ML estimates for known or invented materials (not simulated directly):

We ran ML-r2SCAN+rVV10 on the interface between TiAl (101) and rock salt-type NbN (110) (remark: this method failed a lab check) and found that its work of adhesion (capped at twice the metal surface energy) is 3.63 J m⁻².